Compound & Symmetry & Theory & Remark & Result \\
\hline
SrHf$_{x}$Ti$_{1-x}$O$_{3}$ (x = 0.25)–BaSn$_{x}$Ge$_{1-x}$O$_{3}$ (x = 0.5) heterointerface grown on LaGaO$_{3}$(001) & - & an ML model of a dielectric-dependent hybrid+SOC & this method failed a lab check & conduction band offset of BaSn$_{0.5}$Ge$_{0.5}$O$_{3}$ with respect to SrHf$_{0.25}$Ti$_{0.75}$O$_{3}$ -1.8 eV \\
cubic TiN (100)/orthorhombic AlTaO$_{4}$ (010) & - & ML-r2SCAN+rVV10 & this method failed a lab check & separation work 1.3 J m-2 \\
Lu$_{4}$Al$_{2}$O$_{9}$ & C2/m & ML-DFT-r2SCAN & without LO-TO splitting & maximum zone-center phonon frequency (no LO-TO splitting) 898 cm⁻¹ \\
F-43m InSb(110) on I-42d CuBSe2(101) & - & ML-r2SCAN+rVV10 & this method failed a lab check & separation work 0.7 J m-2 \\
Mg$_{3}$IrO$_{6}$ & Ia$\bar{3}$ & ML-r2SCAN+U & - & estimated electronic band gap 0.8 eV \\
amorphous yttrium aluminum silicon lanthanum oxide (Al/(Y+Al+Si+La) = 0.33, Si/(Y+Al+Si+La) = 0.17, La/(Y+Al+Si+La) = 0.1) & - & ML-DFT-HSE06 & a learned potential made the glass & estimated band gap E$_{g}$ including band-tail states 5.4 eV \\
Ti$_{3}$Pd$_{5}$ contact on 6H-SiC (0001) & - & ML-r2SCAN with HSE06 band edges & this method failed a lab check & n-type Schottky barrier height 1.2 eV \\
Cu$_{3}$Au (111) in contact with RhSi (001) (FeSi structure) & - & ML-r2SCAN+rVV10 & this method failed a lab check & ideal work of separation (W$_{sep}$) 2.7 J m-2 \\